{"formula": "Ca2Mg2ZrSi3O12", "sg": "I41/acd", "case": "(110) surface", "xc": "ML-r2SCAN", "IP [eV]": 5.84}